These calculated values have been blurred a little, so none is exact

One Ti atom in place of a host Al atom next to the Mg_Al substitutional defect in alpha-Al2O3 (R-3c) was studied in approximate HSE06, where its binding energy (attraction positive) for Mg_Al(-1) + Ti_Al(-1) → Mg_Al–Ti_Al(-2) equals -0.65 eV.
The nearest-neighbour pair of a vacancy left by a missing O atom and substitutional Si on the Hf site in ferroelectric orthorhombic HfO2 was studied in approximate HSE06, where its -1/-2 level relative to the VBM equals 5.27 eV.
Within approximate HSE06, the Mg_In-P_In pair in zinc-blende InP is found to have a fixed-charge binding energy for Mg_In(-1) + P_In(+1) → Mg_In–P_In(0) of 0.33 eV.
A vacancy of O next to a vacancy of O in α-quartz SiO2 was studied in approximate HSE06 (remark: v_O–v_O(+4) may not be converged; v_O–v_O(+2) may not be converged), where its +4/+2 charge-state transition energy above the VBM equals 1.83 eV.
Within approximate HSE06, N substituting for As immediately neighbouring one O atom in place of a host As atom in zinc-blende GaAs is found to have a complex binding energy with E_F at mid-gap of 0.47 eV.
Within approximate HSE06, the first-neighbour pair formed by P occupying one C site and one N atom in an interstitial position in 4H-SiC (remark: N_i can rearrange into a lower defect) is found to have a binding energy for E_F pinned at mid-gap of 0.42 eV.
Within approximate r2SCAN, Mg_Zn + V_Zn complex [-2] in ZnTe (F-43m) (zinc-blende) is found to have a migration barrier (in all three dimensions) of 1.4 eV.
Within approximate HSE06, Cl hopping via vacancies in ZnSe (F-43m) (zinc-blende, on Se's site, paired with a vacancy of Se, charge +3) (remark: The guest and the vacancy have formal charges of one sign, so they may repel, and be kept together only by the definition) is found to have a long-range migration barrier (in all three dimensions) of 1.3 eV.